## amorphous Fe85Co15 oxynitride with 30% N
ML-r2SCAN with HSE06's shift results
remark: a learned potential made the glass; this method failed a lab check
predicted Tauc gap: 3.13 eV

## Ba2La6Cu3IrO16 (C2/m)
ML-r²SCAN results
mean electron mass: 6.2 electron masses

## Na2HfTe3 (C2/c), Te_Hf
ML-DD-RSH-CAM results
remark: further charges may be stable
transition level above valence band (+1/0): 0.27 eV

## HgIn4As4Se (R3m), Mn_In, under the most favorable growth conditions for the defect
ML-r2SCAN+rVV10 with HSE06 band edges results
remark: further charges may be stable
formation energy with Fermi level in mid gap: 1.09 eV

## C8H14ClN3O4S (P2_1)
ML-r2SCAN and r2SCAN+rVV10 results
static permittivity: 4.23

## amorphous Hf66Zr24Al10 oxynitride with 47% N
ML-r²SCAN results
remark: a learned potential made the glass
static dielectric constant: 24.6

## cobalt(0001) coating on calcium molybdate (001)
ML-r2SCAN+rVV10 results
remark: this method failed a lab check
work of separation: 0.88 J/m²

## ScHf11C12In6 (Pmma)
ML-r²SCAN results
energy of formation: -0.79 eV per atom

## NaCaAtI2 (R3c)
ML-HSE results
predicted band gap: 4.43 eV

## Ti6Hf2N7 (P-3m1)
ML-r²SCAN results
shear modulus: 162 GPa

## MgRh2Sb (Fm-3m)
ML-r²SCAN results
energy of formation: -0.54 eV per atom

## CaMg2Ga2P4 (R-3)
ML-r2SCAN+rVV10, quasi-harmonic to first order results
mean linear thermal expansion at 300 K by r2SCAN: 10.3 10⁻⁶/K

## GdBiFe2O6 (Pmn2_1)
ML-r²SCAN results
bulk modulus: 170 GPa

## Cd0.875Mg0.125Te/Zn0.1875Mg0.8125Te heterojunction (substrate: CdTe(001))
ML-HSE06 + SOC results
remark: this method failed a lab check
electron barrier from the first layer into the second: 0.73 eV

## a-Al2O3 covered by InNb
ML-r²SCAN results
remark: a learned potential made the glass
unrelaxed work of separation: 0.52 J/m²

## AgGeF6 (P3)
ML-r2SCAN+U results
remark: without LO-TO splitting
top optical phonon: 660 cm⁻¹

## Ba2Hf2Ga9Pd3Au8 (Cmmm)
ML-r²SCAN results
plasma frequency: 3.79 eV

## amorphous hafnium yttrium tantalum oxide (Y/(Hf+Y+Ta) = 0.39, Ta/(Hf+Y+Ta) = 0.09)
ML-r2SCAN with HSE06's shift results
remark: a learned potential made the glass; this method failed a lab check
predicted Tauc gap: 5.21 eV

## Ir3Fe on amorphous Al2O3
ML-r²SCAN results
remark: a learned potential made the glass
unrelaxed work of separation: 1.55 J/m²

## K3Mn2(P2O7)2 (P1)
ML-r2SCAN+U results
bulk modulus: 43.9 GPa

## Sr2Mg2SbAsF2 (R-3m)
ML-r2SCAN+rVV10, without spin-orbit coupling, over all directions results
mean electron mass: 0.39 electron masses

## La-doped Co at 700 K
ML-r²SCAN results
free energy of segregation to grain boundaries: -1.97 eV

## a-Al2O3 covered by AuBe
ML-r²SCAN results
remark: a learned potential made the glass; this method failed a lab check
effective work function: 4.06 eV

## K5Na3Ta3Nb5O24 (P-4m2)
ML-r2SCAN, with HSE06's ε∞ results
static permittivity: 110